Properties predicted by machine learning for materials that may not exist (not simulated directly):

Ta migration by the vacancy mechanism in Ta3Al (Pmmn) (path: the easiest) was studied in ML-r²SCAN on a learned potential's paths, where its migration energy equals 1.2 eV.
amorphous Zr0.43La0.22Si0.19Ti0.16O1.89 was studied in ML-r²SCAN with HSE06's shift (remark: a learned potential made the glass; this method failed a lab check), where its estimated Eg (Tauc) equals 4.6 eV.
Within an ML model of a dielectric-dependent hybrid + SOC, the interface of lead titanate with silver niobate grown on CaZrO3(001) (remark: this method failed a lab check) is found to have a ΔEv (PbTiO3 relative to AgNbO3) of 0.3 eV.
Within ML-r²SCAN, Sn2YSc (#65) is found to have a bulk modulus B of 71 GPa.
CrFe on amorphous Al2O3 was studied in ML-r²SCAN (remark: a learned potential made the glass), where its W_sep (unrelaxed) equals 2.4 J m⁻².
Within ML-r²SCAN+rVV10, a neutral In vacancy in In3AlAs4 (P-43m) (In-rich) is found to have a formation energy E_f of 4.0 eV.
Within ML-r²SCAN+rVV10, C4H12N2O13Sr2 (#2) is found to have a CBM effective mass of 17 m_0.
In4C3 (#31) was studied in ML-r²SCAN, where its estimated band gap equals 0.0 eV.
Within ML-r²SCAN, CaMg5P4 (P-3m1) is found to have an electronic dielectric constant of 7.4.
Within ML-r²SCAN+rVV10, the (310) facet of Sc2CaS4 (#227) is found to have a surface energy per unit area of 0.8 J m⁻².
amorphous SiO2/HfO2 with an oxide layer of 50% Ga and 50% Sn was studied in ML-r²SCAN (remark: a learned potential made the glass; this method failed a lab check; the HfO2 is largely crystalline), where its ΔVth equals 0.04 V.
the interface of β-Ga1.25Al0.75O3 with β-Al1.25In0.25Ga0.5O3 grown on β-Al1.25In0.25Ga0.5O3(−201) was studied in an ML model of a dielectric-dependent hybrid + SOC (remark: this method failed a lab check), where its ΔEc (β-Al1.25In0.25Ga0.5O3 relative to β-Al0.75Ga1.25O3) equals 0.2 eV.